ML-r2SCAN+rVV10 gives PtSnTiKSe5 (space group P21/m, #11) a universal anisotropy index of 2.39.
ML-r²SCAN gives lanthanum rhodium titanium silicide (La2RhTi3Si4) (space group P-4m2, #115) a universal anisotropy index of 0.35.
ML-r2SCAN+rVV10 gives lanthanum bismuth arsenide (La2BiAs2) (space group P4/mbm, #127) a universal anisotropy index of 1.33.
ML-r²SCAN gives Y10MgAl3Ni3Sn (space group P-62m) a universal anisotropy index of 0.197.
ML-r2SCAN+rVV10 gives H30C28NClO4 (space group Cc) a universal anisotropy index of 1.86.
ML-r²SCAN predicts that niobium oxide (Nb2O5) (space group Pmmn, #59) has a universal anisotropy index of 2.76.
ML-r²SCAN predicts that La3Ir2Cu2Ge4 (space group Immm) has a universal anisotropy index of 0.096.
ML-r²SCAN predicts that Cr2Pd3As (space group P-3m1) has a universal anisotropy index of 2.9.